Surrogate-model predictions

- Ba2Nb5O9(001) (P4/mmm) on an AlGaAs2(001) (P-4m2) [zincblende (100)] substrate: surrogate r2SCAN+rVV10 (remark: this method failed a lab check: work of separation) separation work 1.28 J m-2
- BiSe2(100) (C2/m) on an AlInAs2(112) (P-4m2) [zincblende (110)] substrate: surrogate r2SCAN+rVV10 separation work 0.86 J m-2
- SrAg5(0001) (P6/mmm) on a PrMg(110) (Pm-3m) substrate: surrogate r2SCAN+rVV10 separation work 1.84 J m-2
- ZrO2(101) (P42/nmc) on a La2O2Se(0001) (P-3m1) substrate: surrogate r2SCAN+rVV10 separation work 1.47 J m-2
- SrTl(100) (Pm-3m) on a LaMg2(100) (Fd-3m) substrate: surrogate r2SCAN+rVV10 separation work 1.93 J m-2
- ThN(100) (Fm-3m) on a MoSi2(001) (I4/mmm) substrate: surrogate r2SCAN+rVV10 separation work 2.58 J m-2
- P63/mmc Ta2AlC(0001) on P63/mmc Tc(10-11): surrogate r2SCAN+rVV10 separation work 6.2 J m-2
- NdS(100) (Fm-3m) on a CaMg2Sb2(0001) (P-3m1) substrate: surrogate r2SCAN+rVV10 (remark: this method failed a lab check: work of separation) separation work 0.82 J m-2
- F-43m InSb(100) on P42/mnm SnO2(110): surrogate r2SCAN+rVV10 separation work 1.09 J m-2
- Ni2Ge(100) (Pnma) on a LuIr2(100) (Fd-3m) substrate: surrogate r2SCAN+rVV10 separation work 3.78 J m-2
- Pb(111) on a BaO(001) substrate: surrogate r2SCAN+rVV10 (remark: this method failed a lab check: a work of adhesion's change between two substrates) ideal work of separation (W_sep) 0.55 J m-2
- NbAu2(10-11) (P6/mmm) on a MgI2(0001) (P-3m1) substrate: surrogate r2SCAN+rVV10 (remark: this method failed a lab check: work of separation) separation work 0.42 J m-2